Formula  Functional  Remark  Result
tin gallium indium oxide glass (Sn0.67Ga0.2In0.13O1.835)  ML-r2SCAN+rVV10  a learned potential made the glass  Young's modulus E 128 GPa
Ge–Te–S glass (22 at.% Ge, 7 at.% Te and 71 at.% S)  an ML model of a learned potential  -  dens. 2.6 g/cm³